Machine-learning estimates, not calculations

Crystal & Space group & Case & Functional & Remark & Result \\
\hline
wurtzite ZnO & - & copper at an interstitial site paired with a substitutional beryllium impurity at the zinc site & ML-estimated HSE06 & shallow levels aren't counted & (2+/+) double donor level above the valence band 1.05 eV \\
zinc-blende CdTe & F-43m & Y on Cd's site next to interstitial H & ML-HSE06 & shallow levels aren't counted & (2+/0) transition level above the valence band 0.92 eV \\
HfO2 & #29 & lithium at an interstitial site paired with a substitutional carbon impurity at the hafnium site & surrogate HSE06 & shallow levels aren't counted & (+/-) transition level above the valence band 4.09 eV \\
alpha-Al2O3 & #167 & substitutional lithium impurity at the aluminum site paired with a substitutional carbon impurity at the oxygen site & ML-predicted HSE06 & shallow levels aren't counted & (4+/3+) transition level above the valence band 1.74 eV \\
zinc-blende AlAs & F-43m & Si on Al's site next to Zr on Al's site & ML-HSE06 & shallow levels aren't counted & (2+/+) double donor level above the valence band 1.43 eV \\
diamond-cubic Ge & - & copper at an interstitial site paired with chlorine at an interstitial site & ML-HSE06 & shallow levels aren't counted & (2+/+) double donor level above the valence band 0.35 eV \\
HfSiO4 & I41/amd & Se on O's site next to interstitial H & surrogate HSE06 & shallow levels aren't counted & (+/-) transition level above the valence band 4.73 eV \\
cubic diamond (C) & - & cobalt at an interstitial site paired with sulfur on a lattice site & ML-estimated HSE06 & shallow levels aren't counted & (2+/+) double donor level above the valence band 1.52 eV \\
zircon (ZrSiO4) & - & substitutional sodium impurity at the zirconium site paired with a substitutional beryllium impurity at the zirconium site & ML-HSE06 & shallow levels aren't counted & (-/2-) double acceptor level above the valence band 1.51 eV \\
diamond cubic Si & - & sodium at an interstitial site paired with chlorine at an interstitial site & ML-predicted HSE06 & shallow levels aren't counted & (2+/+) double donor level above the valence band 0.7 eV \\
hexagonal BN & - & substitutional titanium impurity at the boron site paired with a substitutional germanium impurity at the boron site & ML-HSE06 & shallow levels aren't counted & (-/2-) double acceptor level above the valence band 5.28 eV \\
4H-SiC & #186 & substitutional nickel impurity at the carbon site paired with a substitutional boron impurity at the carbon site & ML-predicted HSE06 & shallow levels aren't counted & (0/-) acceptor level above the valence band 1.75 eV \\
bromellite (BeO) & - & fluorine at an interstitial site paired with carbon at an interstitial site & surrogate HSE06 & shallow levels aren't counted & (0/-) acceptor level above the valence band 5.03 eV \\
tetragonal SrTiO3 & #140 & fluorine at an interstitial site paired with a substitutional rhenium impurity at the titanium site & ML-predicted HSE06 & shallow levels aren't counted & (0/-) acceptor level above the valence band 2.89 eV \\
A-La2O3 & - & substitutional manganese impurity at the lanthanum site paired with a substitutional carbon impurity at the oxygen site & ML-HSE06 & shallow levels aren't counted & (3-/4-) transition level above the valence band 4.49 eV \\
rutile TiO2 & - & cobalt at an interstitial site paired with a substitutional zinc impurity at the titanium site & estimated HSE06 & shallow levels aren't counted & (4+/3+) transition level above the valence band 0.05 eV \\
monoclinic Ga2O3 & - & substitutional molybdenum impurity at the gallium site paired with a substitutional beryllium impurity at the gallium site & ML-estimated HSE06 & shallow levels aren't counted & (2+/+) double donor level above the valence band 1.79 eV \\
CaF2 & Fm-3m & C on Ca's site next to Mo on Ca's site & surrogate HSE06 & shallow levels aren't counted & (0/2-) transition level above the valence band 6.56 eV \\
zinc-blende InP & - & substitutional molybdenum impurity at the indium site paired with a substitutional chlorine impurity at the phosphorus site & ML-predicted HSE06 & shallow levels aren't counted & (+/0) donor level above the valence band 1.33 eV \\
beta-Si3N4 & - & substitutional tellurium impurity at the nitrogen site paired with a substitutional gallium impurity at the silicon site & ML-estimated HSE06 & shallow levels aren't counted & (+/0) donor level above the valence band 1.17 eV \\
HfZrO4 & Pc & Ti on Zr's site next to W on Hf's site, an ordered alloy & ML-HSE06 & shallow levels aren't counted & (2+/+) double donor level above the valence band 3.16 eV \\
wurtzite GaN & - & nickel at an interstitial site paired with carbon at an interstitial site & ML-estimated HSE06 & shallow levels aren't counted & (3+/2+) triple donor level above the valence band 0.06 eV \\
ZnTe & F-43m & Na on Zn's site next to a vacancy of Te & estimated HSE06 & shallow levels aren't counted & (+/-) transition level above the valence band 1.29 eV \\
2H-WSe2 & - & substitutional fluorine impurity at the selenium site paired with a substitutional fluorine impurity at the selenium site & ML-estimated HSE06 & shallow levels aren't counted & (2+/+) double donor level above the valence band 0.5 eV \\
bixbyite Y2O3 & - & carbon at an interstitial site paired with a substitutional hafnium impurity at the yttrium site & ML-predicted HSE06 & shallow levels aren't counted & (-/2-) double acceptor level above the valence band 5.63 eV \\
c-In2O3 & - & substitutional magnesium impurity at the indium site paired with a substitutional barium impurity at the indium site & ML-estimated HSE06 & shallow levels aren't counted & (+/0) donor level above the valence band 0.7 eV \\
quartz (SiO2) & #154 & sodium at an interstitial site paired with a substitutional phosphorus impurity at the oxygen site & surrogate HSE06 & shallow levels aren't counted & (2+/+) double donor level above the valence band 1.65 eV \\
wurtzite AlN & P63mc & C on Al's site next to interstitial Cl & ML-estimated HSE06 & shallow levels aren't counted & (+/0) donor level above the valence band 2.43 eV \\
cubic GaP & - & phosphorus divacancy & ML-predicted HSE06 & shallow levels aren't counted & (0/2-) transition level above the valence band 1.38 eV \\
zinc-blende SiGe & - & germanium monovacancy paired with a substitutional magnesium impurity at the germanium site, ordered mixed crystal & ML-predicted HSE06 & shallow levels aren't counted & (2-/3-) triple acceptor level above the valence band 1.08 eV \\
molybdenite (MoS2) & #194 & substitutional selenium impurity at the sulfur site paired with a substitutional fluorine impurity at the sulfur site & surrogate HSE06 & shallow levels aren't counted & (0/-) acceptor level above the valence band 1.31 eV \\
InGaZnO4 & #10 & substitutional nitrogen impurity at the oxygen site paired with a substitutional calcium impurity at the gallium site, ordered mixed crystal & ML-estimated HSE06 & shallow levels aren't counted & (-/2-) double acceptor level above the valence band 2.77 eV \\